1. amorphous Si82Sr18 oxynitride with 44% N: ML-r²SCAN (remark: a learned potential made the glass) total dielectric constant (electronic + ionic) 8
2. amorphous P71Al15Ga14 oxide: ML-r²SCAN (remark: a learned potential made the glass) total dielectric constant (electronic + ionic) 4.9
3. Li2O–Ta2O5 glass (71 mol% Li2O, 29 mol% Ta2O5): ML-r²SCAN (remark: a learned potential made the glass) total dielectric constant (electronic + ionic) 13
4. HfO2–SiO2–Ga2O3 glass (74.9 mol% HfO2, 18.2 mol% SiO2, 7 mol% Ga2O3): ML-r²SCAN (remark: a learned potential made the glass) total dielectric constant (electronic + ionic) 15
5. HfO2–SiO2–Al2O3 glass (49.2 mol% HfO2, 43.9 mol% SiO2, 7 mol% Al2O3): ML-r²SCAN (remark: a learned potential made the glass) total dielectric constant (electronic + ionic) 10
6. Ge47Si24Sb17Se12 glass (at.%): ML-r²SCAN (remark: a learned potential made the glass) total dielectric constant (electronic + ionic) 22
7. Si73As27 glass (at.%): ML-r²SCAN (remark: a learned potential made the glass) total dielectric constant (electronic + ionic) 14
8. Ge8As74Te18 glass (at.%): ML-r²SCAN (remark: a learned potential made the glass) total dielectric constant (electronic + ionic) 19